Estimated by a model fitted to DFT

formula & theory & remark & result \\
\hline
I4/mmm TiGa$_3$ (001)/Fm$\bar{3}$m TiN (100) junction & ML-predicted r2SCAN+rVV10 & - & work of separation per unit area 1.82 J m⁻² \\
C2/m NbAs$_2$ (001)/I4/mmm MoSi$_2$ (110) junction & ML-predicted r2SCAN+rVV10 & - & work of separation per unit area 3.05 J m⁻² \\
Sc(0001) on HfO2(101) (tetragonal zirconia structure) & ML-predicted r2SCAN+rVV10 & this method failed a lab check: a work of adhesion's change between two substrates & interface separation energy 2.15 J m⁻² \\
LiGaO$_2$ (100)/Cu$_3$Au (111) interface & ML-predicted r2SCAN+rVV10 & this method failed a lab check: a work of adhesion's change between two substrates & interface separation energy 1.55 J m⁻² \\
Be(0001) on Mo-ended Mo3Si(110) (A15 structure) & ML-predicted r2SCAN+rVV10 & this method has passed no lab check, and failed one on pairs that react & interface separation energy 4.26 J m⁻² \\
P6/mmm SrAg$_5$ (10$\bar{1}$0)/C2/m Pt$_3$Si (11$\bar{1}$) junction & ML-predicted r2SCAN+rVV10 & - & work of separation per unit area 2.54 J m⁻² \\
Fddd BaAu2P4(001) on Fm-3m CaF2(111) & ML-predicted r2SCAN+rVV10 & - & work of separation per unit area 0.34 J m⁻² \\
Pm$\bar{3}$m SmRh (111)/C2/c Li$_3$TaO$_4$ (001) junction & ML-predicted r2SCAN+rVV10 & this method failed a lab check: work of separation & work of separation per unit area 1.63 J m⁻² \\
I4/mmm TiAl$_3$ (112)/R$\bar{3}$m Y$_2$C (0001) junction & ML-predicted r2SCAN+rVV10 & - & work of separation per unit area 2.48 J m⁻² \\
Pm$\bar{3}$m SrTiO$_3$ (110)/R$\bar{3}$m AgScO$_2$ (0001) junction & ML-predicted r2SCAN+rVV10 & - & work of separation per unit area 0.97 J m⁻² \\
P63/mmc Re(10-10) on Imm2 Cu2SnTe3(010) & ML-predicted r2SCAN+rVV10 & - & work of separation per unit area 2.14 J m⁻² \\
Pnma Sb$_2$Se$_3$ (100)/P2$_1$/m Bi$_2$In$_4$S$_9$ (001) junction & ML-predicted r2SCAN+rVV10 & - & work of separation per unit area 0.45 J m⁻² \\
I4/mcm Mo$_2$B (001)/I4$_1$/a BaWO$_4$ (001) junction & ML-predicted r2SCAN+rVV10 & this method failed a lab check: work of separation & work of separation per unit area 1.54 J m⁻² \\
Fd-3m ScNi2(111) on I4/mmm Pa(110) & ML-predicted r2SCAN+rVV10 & - & work of separation per unit area 4.42 J m⁻² \\
Fm$\bar{3}$m LaSe (100)/Fm$\bar{3}$m PbTe (100) junction & ML-predicted r2SCAN+rVV10 & this method failed a lab check: work of separation & work of separation per unit area 0.91 J m⁻² \\
Pm$\bar{3}$m Na$_3$OCl (100)/P6$_3$cm GdInO$_3$ (10$\bar{1}$0) junction & ML-predicted r2SCAN+rVV10 & - & work of separation per unit area 2.06 J m⁻² \\
Cmcm TiSi$_2$ (001)/P6$_3$/mmc Lu (0001) junction & ML-predicted r2SCAN+rVV10 & - & work of separation per unit area 3.31 J m⁻² \\
I4/mcm Ta$_2$Si (101)/I4/mmm TiAl$_3$ (001) junction & ML-predicted r2SCAN+rVV10 & - & work of separation per unit area 3.8 J m⁻² \\
P4/mmm MnPt (101)/Fm$\bar{3}$m Co$_2$MnSn (111) junction & ML-predicted r2SCAN+rVV10 & - & work of separation per unit area 3.73 J m⁻² \\
C2/m Ni$_3$Sn$_4$ (001)/Fd$\bar{3}$m ZrW$_2$ (100) junction & ML-predicted r2SCAN+rVV10 & - & work of separation per unit area 3.47 J m⁻² \\
R$\bar{3}$m LiPb (01$\bar{1}$2)/Pm$\bar{3}$n V$_3$Sn (100) junction & ML-predicted r2SCAN+rVV10 & - & work of separation per unit area 1.85 J m⁻² \\
Pm$\bar{3}$m SrHg (111)/Fm$\bar{3}$m Li$_2$O (111) junction & ML-predicted r2SCAN+rVV10 & this method failed a lab check: work of separation & work of separation per unit area 0.47 J m⁻² \\
Im$\bar{3}$m W (111)/R$\bar{3}$m YOF (01$\bar{1}$2) junction & ML-predicted r2SCAN+rVV10 & this method failed a lab check: work of separation & work of separation per unit area 1.37 J m⁻² \\
Pbam Ru5Si3(010) on Fm-3m SrO(100) & ML-predicted r2SCAN+rVV10 & this method failed a lab check: work of separation & work of separation per unit area 1.16 J m⁻² \\
Im$\bar{3}$m Fe (110)/Pna2$_1$ BiInO$_3$ (100) junction & ML-predicted r2SCAN+rVV10 & this method failed a lab check: work of separation & work of separation per unit area 2.43 J m⁻² \\
Pnma Ni$_2$Si (100)/I$\bar{4}$2d CuAlSe$_2$ (101) junction & ML-predicted r2SCAN+rVV10 & this method failed a lab check: work of separation & work of separation per unit area 1.65 J m⁻² \\
I$\bar{4}$2d CuInSe$_2$ (101)/Fd$\bar{3}$m Ge (100) junction & ML-predicted r2SCAN+rVV10 & - & work of separation per unit area 1.01 J m⁻² \\
Pm-3n Cr3Si(100) on I4/mcm Mo5Ge3(100) & ML-predicted r2SCAN+rVV10 & - & work of separation per unit area 3.52 J m⁻² \\
P63/mmc LiO(0001) on Cmc21 Si2N2O(100) & ML-predicted r2SCAN+rVV10 & - & work of separation per unit area 1.08 J m⁻² \\
CuPd(110) on MoN(10−10) (δ-MoN structure) & ML-predicted r2SCAN+rVV10 & this method has passed no lab check, and failed one on pairs that react & interface separation energy 2.52 J m⁻² \\
P4$_1$2$_1$2 Ti$_5$Si$_4$ (101)/P6/mmm TiB$_2$ (10$\bar{1}$2) junction & ML-predicted r2SCAN+rVV10 & - & work of separation per unit area 4.14 J m⁻² \\
P6/mmm YB$_2$ (10$\bar{1}$1)/P6$_3$/mmc Ti$_2$GaN (0001) junction & ML-predicted r2SCAN+rVV10 & - & work of separation per unit area 3.66 J m⁻² \\